These calculated values have been blurred a little, so none is exact

approximate r2SCAN meta-GGA run on 4H-CSi (P6₃mc), vacancy-mediated Te diffusion on the Si sublattice, +1 charge state, unpaired electrons: 1 finished: migration barrier (within the (0 0 1) plane) = 5.62 eV
approximate HSE06 hybrid DFT run on fluorite-type CaF₂ (Fm3̄m), migration of the La interstitial, +3 charge state finished: migration barrier (in all three dimensions) = 3.41 eV